α-thorium silicate; ML-r2SCAN meta-GGA; shear modulus 66 GPa
BaSrTi₂SeS₅ (P2₁/m, no. 11); ML-r²SCANh (remark: without LO-TO splitting); highest zone-center phonon frequency 443 cm⁻¹
Mn₈CoGe₇P₁₆ (P-4, no. 81); ML-r2SCAN meta-GGA; predicted band gap 0.00 eV
CoNBi (P21/c); ML-r2SCAN meta-GGA; shear modulus 23.8 GPa
Zr₂N (Fd-3m, no. 227); ML-r2SCAN meta-GGA; formation energy -1.34 eV per atom
Li₃ZnH₄Pt₂ (I4/mmm, no. 139); ML-r2SCAN meta-GGA; formation energy -0.43 eV per atom
C₃₀H₁₀F₂In₁₀Mo₁₂ (P-1, no. 2); ML-HSE06+D3; predicted band gap 0.03 eV
amorphous Ge89Ti6Y5 oxynitride with 31% N; ML-r2SCAN meta-GGA (remark: a learned potential made the glass); predicted gap with tail states 2.47 eV
NaSiHBrF₃ (P2/m, no. 10); ML-r2SCAN meta-GGA; bulk modulus 14.5 GPa
FrCsRbPb₂Br₇ (I4/mmm, no. 139); ML-r²SCAN+rVV10; mean electron effective mass 0.28 electron masses
Sr5Ag2N (Fmmm), (111) surface; ML-r²SCAN+rVV10; work function 2.68 eV
Sc5Pb3 on β-Ga2O3(-201); ML-r2SCAN meta-GGA; interface energy -4.74 J/m²
InSnS₃(10-11) (P-31m, no. 162), from the bulk band edges; ML-r²SCAN+rVV10; ionization potential 5.94 eV
ZrSc₃Ti₂Ag₆As₉ (P-6m2, no. 187); ML-r2SCAN meta-GGA; formation energy -0.64 eV per atom
Dy2CuGa2O7 (Pnnm), (001) surface, from the bulk band edges; ML-r2SCAN meta-GGA (remark: 4f levels left out); ionization potential 5.80 eV
Cu alloyed with Sr (T = 400 K); ML-r2SCAN meta-GGA; free energy of segregation to grain boundaries -2.00 eV
Ru4N (Pm-3m); ML-r2SCAN meta-GGA; mean linear thermal expansion at 300 K 7.2 ppm/K
Sc2ZnSiTe2S2 (C2), at 300 K; ML-r2SCAN meta-GGA; isotopically pure lattice thermal conductivity 3.08 W/(m K)
Ca2Pt3Ga (Cm), (11-2) surface; ML-RPBE; adsorption energy of CO by RPBE -1.36 eV
Ba₂Pt₄AgGa₃(112) (P-4m2, no. 115); ML-r2SCAN meta-GGA; adsorption energy of C by r2SCAN 3.40 eV
Sm6Hf15WO41 (P2/c); ML-r2SCAN meta-GGA; hole mass 22.0 m_e
CsZr2O2N (R3m), (0001) surface; ML-r2SCAN meta-GGA; surface energy 0.18 J/m²
hafnium molybdate (HfMo₂O₈) (P-3m1, no. 164), (0001) facet; ML-r2SCAN meta-GGA; ionization potential 9.32 eV
Ba₂InPaO₆(110) (Fm-3m, no. 225); an ML model of the study of adsorption in HSE06 (starting from r²SCAN's structures); adsorption energy of H by HSE06 -0.97 eV
melt-quenched amorphous Hf₂₂.₅B₈Zr₄.₂O₆₅.₃; ML-r2SCAN meta-GGA (remark: a learned potential made the glass); static dielectric constant 16.3
hexagonal Ru(0001) on top of cubic SrSe(100); ML-r²SCAN+rVV10 (remark: this method failed a lab check); work of separation 1.20 J/m²
AgBa₃Ru₂O₉(001) (Cmcm, no. 63); an ML model of the study of adsorption in HSE06+D4 (starting from r²SCAN's structures); adsorption energy of NH3 by HSE06+D4 -1.02 eV
monolayer ZrSe3 on Ru(10-11); ML-r²SCAN+rVV10 with HSE06 band edges (remark: this method failed a lab check); electron barrier 0.14 eV
melt-quenched amorphous gallium-silicon-tellurium (14 at.% Ga, 10 at.% Si and 76 at.% Te); ML-r²SCAN+D3 (remark: a learned potential made the glass); formation energy -0.05 eV/atom
NiAgAu2 (P4/mmm); ML-r2SCAN meta-GGA; bulk modulus 147 GPa
RuO₂(110)–monolayer MoS₂ interface; ML-r²SCAN+rVV10; unrelaxed work of separation 0.41 J/m²
Na₂PbMnCl₆ (R3, no. 146); ML-r²SCAN+U+rVV10; hole mass 4.0 m_e